Machine-learning estimates, not calculations

ML-estimated r2SCAN predicts that migration of the N interstitial in 3C-SiC (q = +3) has a migration barrier of 2.4 eV. ML-r2SCAN gives migration of the S interstitial in α-quartz GeO2 (q = -2) a migration barrier of 0.53 eV. ML-estimated r2SCAN gives Ge migration by the interstitial mechanism in HfSiO4 [I41/amd] (zircon-type, charge -2) a migration barrier of 0.76 eV. ML-predicted HSE06 gives migration of the Si interstitial in β-Ga2O3 (q = +2) a migration barrier of 1.04 eV.